Within ML-r²SCAN+rVV10, a-In0.7Ge0.23Ga0.07O1.61 (remark: a learned potential made the glass) is found to have an energy of formation of -1.79 eV per atom.
a-Nb0.52Se0.43Ge0.05 was studied in ML-r²SCAN+rVV10 (remark: a learned potential made the glass), where its energy of formation equals -0.59 eV per atom.
Within ML-r²SCAN+rVV10, a-As0.47Sb0.3Ge0.23 (remark: a learned potential made the glass) is found to have an energy of formation of 0.11 eV per atom.
a-Ti0.53P0.3B0.14Mo0.03 was studied in ML-DFT-r2SCAN (remark: a learned potential made the glass), where its energy of formation equals -0.76 eV per atom.
Within ML-r²SCAN+rVV10, a-Ti0.58N0.42 (mass density 2.686 g cm⁻³) (remark: a learned potential made the glass) is found to have an energy of formation of -1.34 eV per atom.
amorphous La67Ti16Hf9Zr8 oxide was studied in ML-r²SCAN+rVV10 (remark: a learned potential made the glass), where its energy of formation equals -3.70 eV per atom.
Within ML-r²SCAN+rVV10, a-Sn0.39Ga0.37Zn0.24O1.57 (remark: a learned potential made the glass) is found to have an energy of formation of -1.81 eV per atom.
Within ML-r²SCAN+rVV10, amorphous B56Al44 oxide (remark: a learned potential made the glass) is found to have an energy of formation of -2.80 eV per atom.
a-W0.37Zr0.34N0.29 was studied in ML-DFT-r2SCAN (remark: a learned potential made the glass), where its energy of formation equals -0.56 eV per atom.
amorphous Sn12Si6In6Te76 was studied in ML-r²SCAN+rVV10 (remark: a learned potential made the glass), where its energy of formation equals -0.03 eV per atom.
a-Si0.49Se0.42In0.09 was studied in ML-r²SCAN+rVV10 (remark: a learned potential made the glass), where its energy of formation equals -0.19 eV per atom.
a-Ge0.77Al0.23Ox was studied in ML-r²SCAN+rVV10 (remark: a learned potential made the glass), where its energy of formation equals -2.00 eV per atom.